* rhombohedral Sr2NBr(0001) on a tetragonal YPO4(110) substrate: ML-r2SCAN+rVV10 with HSE06 band edges valence offset (film less substrate) 3.0 eV
* P-3m1 Hf2N2S(0001) on C2/m As2Te3(001): ML-r2SCAN+rVV10 with HSE06 band edges valence offset (film less substrate) -0.8 eV
* orthorhombic RuSb2(010) on an orthorhombic ZrGeTe4(010) substrate: ML-r2SCAN+rVV10 with HSE06 band edges valence offset (film less substrate) -0.5 eV
* rhombohedral SrZrN2(10-14) on a trirutile Bi2MgO6(110) substrate: ML-r2SCAN+rVV10 with HSE06 band edges valence offset (film less substrate) 1.4 eV
* C2/c Nb2O5(100) on C2221 BaNb2O6(010), fit 2: ML-r2SCAN+rVV10 with HSE06 band edges valence offset (film less substrate) 0.1 eV
* cubic ZnS(110) on a cubic ZrOS(110) substrate: ML-r2SCAN+rVV10 with HSE06 band edges valence offset (film less substrate) 0.5 eV
* cubic CsAu(110) on a tetragonal TlInSe2(211) substrate: ML-r2SCAN+rVV10 with HSE06 band edges valence offset (film less substrate) 0.2 eV
* R-3m NaRhO2(0001) on R-3m MgCN2(01-12): ML-r2SCAN+rVV10 with HSE06 band edges valence offset (film less substrate) 3.1 eV
* orthorhombic LaYO3(001) on a DyCrSb(110) (F-43m) substrate: ML-r2SCAN+rVV10 with HSE06 band edges (remark: 4f levels left out) valence offset (film less substrate) -3.2 eV
* R-3m KHoS2(0001) on Cc Cu2SiSe3(010): ML-r2SCAN+rVV10 with HSE06 band edges (remark: 4f levels left out) valence offset (film less substrate) 0.9 eV
* rhombohedral TlBiS2(10-14) on a hexagonal MoSe2(0001) substrate: ML-r2SCAN+rVV10 with HSE06 band edges valence offset (film less substrate) 0.6 eV
* Fm-3m NaCl(100) on I-42d CuInTe2(001), fit 3: ML-r2SCAN+rVV10 with HSE06 band edges valence offset (film less substrate) -2.0 eV